Estimates, from a fitted model

Columns: ML-estimated formation energy [eV/atom]; ML-estimated Debye θ [kelvin]
BaH6SO7, -1.59 300
Ta5Hg3, 0.06 230
SbBr5, -0.47 110
P4/nmm ErOF, -4.21 400
Eu23S6, -1.10 160
Fe0.873Ni0.15Sb, -0.12 320
SNi2, -0.37 370
CI3, 0.33 110